Estimates, from a fitted model

# ML-estimated heat conductivity [W/(m K)]; ML-estimated bulk modulus [gigapascals]; ML-estimated volume per atom [Å³]
ZrCa2Sb2 is 3.71 55 27.6
EuGe3Se7 is 0.92 30.3 26.6
SnZnP0.4Sb1.6 is 2.07 56 28.9
cubic LiF0.7Cl0.3 (Fm-3m) is 4.25 54 10.99
K2Sn3HgAs4 is 1.34 32.5 28.5
Si3RuP4 is 11.8 128 16.55
Y1.2Bi0.8SiO5 is 2.27 113 13.16
Li3NbS3.8Se0.2 is 1.77 24.1 20.7